Rough figures, taken from calculations and perturbed at random

approximate hybrid DFT (HSE06) run on MgO (Fm-3m), Li on Mg's site next to Na on Mg's site finished: (-/2-) CTL below the CBM = 5.07 eV
approximate hybrid DFT (HSE06) run on zinc-blende GaAs (F-43m), Ga on As's site next to Mg on Ga's site finished: (-/2-) CTL below the CBM = 0.31 eV